Estimates for ideal, clean interfaces

Q: What does ML-predicted r2SCAN+rVV10 give for the rhombohedral AlF3 (01-12)/tetragonal Zr3GeO8 (001) interface?
A: The work of separation is 1.4 J/m².

Q: What does ML-predicted r2SCAN+rVV10 give for the cubic TmTl (111)/cubic Cu2O (111) interface (remark: this method failed a lab check: work of separation)?
A: The work of separation is 2.8 J/m².

Task: estimate the ML-predicted r2SCAN+rVV10 result for the trigonal Sc2C (0001)/cubic CrN (100) interface (remark: this method failed a lab check: work of separation).
Answer: work of separation 2.9 J/m²

Task: estimate the ML-predicted r2SCAN+rVV10 result for the hexagonal NbSe2 (0001)/hexagonal NbN (10-10) interface.
Answer: work of separation 0.6 J/m²

Q: What does ML-predicted r2SCAN+rVV10 give for the cubic Mo (111)/hexagonal La (0001) interface?
A: The work of separation is 3.2 J/m².

Q: What does ML-predicted r2SCAN+rVV10 give for the cubic NdTe (100)/orthorhombic Sr2Ge (100) interface (remark: this method failed a lab check: work of separation)?
A: The work of separation is 0.6 J/m².

Task: estimate the ML-predicted r2SCAN+rVV10 result for the trigonal PtSe2 (0001)/tetragonal Cu2CdGeTe4 (001) interface (remark: this method failed a lab check: work of separation).
Answer: work of separation 0.4 J/m²

Q: What does ML-predicted r2SCAN+rVV10 give for the tetragonal TiAl3 (001)/rhombohedral CuRhO2 (01-12) interface (remark: this method failed a lab check: work of separation)?
A: The work of separation is 3.4 J/m².

Task: estimate the ML-predicted r2SCAN+rVV10 result for the tetragonal CoPt (001)/trigonal Ti2O (01-11) interface.
Answer: work of separation 4.1 J/m²

Q: What does ML-predicted r2SCAN+rVV10 give for the cubic NdZn (100)/cubic BN (110) interface (remark: this method failed a lab check: work of separation)?
A: The work of separation is 1.7 J/m².

Task: estimate the ML-predicted r2SCAN+rVV10 result for the cubic Yb (110)/tetragonal Nb3B2 (100) interface.
Answer: work of separation 2.2 J/m²

Task: estimate the ML-predicted r2SCAN+rVV10 result for the cubic Nb3Te (110)/rhombohedral BaSiF6 (10-10) interface (remark: this method failed a lab check: work of separation).
Answer: work of separation 0.4 J/m²

Task: estimate the ML-predicted r2SCAN+rVV10 result for the orthorhombic BiCuS2 (001)/rhombohedral Ba2BiSbO6 (01-12) interface.
Answer: work of separation 0.8 J/m²

Q: What does ML-predicted r2SCAN+rVV10 give for the tetragonal Mo2N (101)/tetragonal Sr4As2O (001) interface (remark: this method failed a lab check: work of separation)?
A: The work of separation is 1.9 J/m².

Task: estimate the ML-predicted r2SCAN+rVV10 result for P42/mnm GeO2(100) on I4/mcm SrS2(112).
Answer: work of separation 0.8 J/m²

Task: estimate the ML-predicted r2SCAN+rVV10 result for a film of V (110) on LiCl (001) (remark: this method failed a lab check: a work of adhesion's change between two substrates).
Answer: work of separation 0.5 J/m²

Task: estimate the ML-predicted r2SCAN+rVV10 result for the tetragonal Gd2BiO2 (001)/tetragonal YSi2 (101) interface.
Answer: work of separation 2 J/m²

Q: What does ML-predicted r2SCAN+rVV10 give for the cubic Cu3NbSe4 (110)/tetragonal TmOI (001) interface?
A: The work of separation is 0.3 J/m².

Task: estimate the ML-predicted r2SCAN+rVV10 result for the hexagonal NbN (10-10)/orthorhombic W2C (101) interface.
Answer: work of separation 3.6 J/m²

Q: What does ML-predicted r2SCAN+rVV10 give for the cubic HfO2 (111)/TiO2 (110) [P42/mnm] interface?
A: The work of separation is 0.6 J/m².

Q: What does ML-predicted r2SCAN+rVV10 give for the rhombohedral Pt2Te3 (0001)/tetragonal Ta2Se (001) interface?
A: The work of separation is 0.4 J/m².

Task: estimate the ML-predicted r2SCAN+rVV10 result for Pnnm Pd2B(101) on F-43m BN(110) (remark: this method failed a lab check: work of separation).
Answer: work of separation 1 J/m²

Task: estimate the ML-predicted r2SCAN+rVV10 result for a film of CuAu (101) on YSi (010) (remark: this method has passed no lab check, and failed one on pairs that react).
Answer: work of separation 2.3 J/m²

Task: estimate the ML-predicted r2SCAN+rVV10 result for the cubic Nb3Sn (110)/rhombohedral B (01-12) interface (remark: this method failed a lab check: work of separation).
Answer: work of separation 4.5 J/m²